## YBiO2S (P3m1, trigonal)
ML-DFT (r2SCAN) results
Debye temperature θD: 349 K

## GaNb4Sb4 (I4/m)
ML-DFT (r2SCAN) results
R(550 nm): 48.5 %

## DyNiGe (Pnma, orthorhombic)
ML-DFT (r2SCAN) results
remark: probably metallic, and in good metals electrons carry most of the heat
κph,min: 0.803 W/(m K)

## CdIr4CuGa2 (P4/mmm)
ML-DFT (r2SCAN) results
free-carrier plasma energy without interband screening: 6.28 eV